Surrogate-model predictions

Q: What does surrogate r2SCAN+rVV10 give for Pm-3m KMgH3(110) on I4/mmm Sr3Ti2O7(001)?
A: The work of separation is 0.45 J/m².

Q: What does surrogate r2SCAN+rVV10 give for tetragonal Nb3B2(100) deposited on tetragonal ScVO4(100) (remark: this method failed a lab check: work of separation)?
A: The work of separation is 2.53 J/m².

Task: estimate the surrogate r2SCAN+rVV10 result for body-centered cubic Ag3PO4(100) deposited on tetragonal SrHBr(001).
Answer: work of separation 0.77 J/m²

Q: What does surrogate r2SCAN+rVV10 give for rhombohedral Zr3O(10-11) deposited on hexagonal Zn(0001)?
A: The work of separation is 2.66 J/m².

Q: What does surrogate r2SCAN+rVV10 give for cubic LuPd(100) deposited on rhombohedral Al2O3(0001) (remark: this method failed a lab check: work of separation)?
A: The work of separation is 2.42 J/m².

Task: estimate the surrogate r2SCAN+rVV10 result for Fm-3m LaSb(100) on Im-3m Mo(110).
Answer: work of separation 2.36 J/m²

Task: estimate the surrogate r2SCAN+rVV10 result for cubic HoTe(100) deposited on orthorhombic Cr3C2(101).
Answer: work of separation 2.29 J/m²

Task: estimate the surrogate r2SCAN+rVV10 result for cubic Ir(110) deposited on cubic NaBr(110) (remark: this method failed a lab check: work of separation).
Answer: work of separation 0.86 J/m²

Task: estimate the surrogate r2SCAN+rVV10 result for cubic ScSe(100) deposited on hexagonal PbI2(0001) [4H polytype] (remark: this method failed a lab check: work of separation).
Answer: work of separation 0.36 J/m²

Q: What does surrogate r2SCAN+rVV10 give for Y(0001) on Mo-ended MoB2(0001) (rhombohedral MoB2 structure) (remark: this method has passed no lab check, and failed one on pairs that react)?
A: The work of separation is 3.25 J/m².

Task: estimate the surrogate r2SCAN+rVV10 result for C49 HfGe2(010) deposited on monoclinic SrNb2O6(010) (remark: this method failed a lab check: work of separation).
Answer: work of separation 1.61 J/m²

Q: What does surrogate r2SCAN+rVV10 give for β-Ta2N(10-10) deposited on rhombohedral InBO3(10-11) (remark: this method failed a lab check: work of separation)?
A: The work of separation is 2.83 J/m².

Q: What does surrogate r2SCAN+rVV10 give for hexagonal Dy(10-11) deposited on cubic MgAg(110)?
A: The work of separation is 1.94 J/m².

Q: What does surrogate r2SCAN+rVV10 give for bcc Cr(110) deposited on spinel ZnRh2O4(110) (remark: this method failed a lab check: work of separation)?
A: The work of separation is 4.63 J/m².

Q: What does surrogate r2SCAN+rVV10 give for I4/mcm Hf2Ge(112) on Pnnm InS(010) (remark: this method failed a lab check: work of separation)?
A: The work of separation is 2.84 J/m².

Q: What does surrogate r2SCAN+rVV10 give for trigonal BaMg2As2(0001) deposited on tetragonal GeO2(101)?
A: The work of separation is 1.06 J/m².

Task: estimate the surrogate r2SCAN+rVV10 result for Nowotny–Juza LiZnN(100) deposited on cubic SrCl2(110).
Answer: work of separation 0.74 J/m²

Task: estimate the surrogate r2SCAN+rVV10 result for P-6m2 MoP(10-11) on Fm-3m BaSe(100) (remark: this method failed a lab check: work of separation).
Answer: work of separation 0.99 J/m²

Q: What does surrogate r2SCAN+rVV10 give for P4/mmm TaRu(111) on P6/mmm LaGa2(10-11)?
A: The work of separation is 3.32 J/m².

Q: What does surrogate r2SCAN+rVV10 give for cubic MgAg(111) deposited on fcc Cu(111)?
A: The work of separation is 2.37 J/m².

Q: What does surrogate r2SCAN+rVV10 give for cubic PmPo(100) deposited on tetragonal Nb4N5(001)?
A: The work of separation is 1.47 J/m².

Q: What does surrogate r2SCAN+rVV10 give for cubic HfRu(100) deposited on hexagonal Nb5N6(10-10)?
A: The work of separation is 4.12 J/m².

Q: What does surrogate r2SCAN+rVV10 give for cubic Ir(110) deposited on orthorhombic P(010) (remark: this method failed a lab check: work of separation)?
A: The work of separation is 3.75 J/m².

Q: What does surrogate r2SCAN+rVV10 give for cubic Nb3Pt(111) deposited on delafossite PtCoO2(0001)?
A: The work of separation is 6.34 J/m².

Q: What does surrogate r2SCAN+rVV10 give for face-centered cubic Pd(110) deposited on orthorhombic BaMgF4(010) (remark: this method failed a lab check: work of separation)?
A: The work of separation is 0.54 J/m².

Task: estimate the surrogate r2SCAN+rVV10 result for monoclinic SrSiO3(10-1) deposited on monoclinic HgCdO2(100).
Answer: work of separation 0.91 J/m²

Task: estimate the surrogate r2SCAN+rVV10 result for a film of Ir(001) on NbC(001) (remark: this method has passed no lab check, and failed one on pairs that react).
Answer: work of separation 3.89 J/m²

Task: estimate the surrogate r2SCAN+rVV10 result for pyrochlore Bi2Ir2O7(110) deposited on cubic CoSi(110).
Answer: work of separation 2.32 J/m²

Task: estimate the surrogate r2SCAN+rVV10 result for trigonal Ti2O(0001) deposited on tetragonal Cu2ZnGeS4(001) (remark: this method failed a lab check: work of separation).
Answer: work of separation 3.46 J/m²

Q: What does surrogate r2SCAN+rVV10 give for face-centered cubic Au(110) deposited on cubic Rb2Se(111) (remark: this method failed a lab check: work of separation)?
A: The work of separation is 0.66 J/m².

Task: estimate the surrogate r2SCAN+rVV10 result for C49 ZrSi2(021) deposited on cubic TiC(100).
Answer: work of separation 2.44 J/m²

Q: What does surrogate r2SCAN+rVV10 give for rhombohedral CdCl2(0001) deposited on β-Li3Sb(100)?
A: The work of separation is 0.38 J/m².